ML-r²SCAN+rVV10 predicts that the cubic CaO(100)/cubic SrF2(110) interface (remark: this method failed a lab check) has a work of separation of 0.63 J m-2.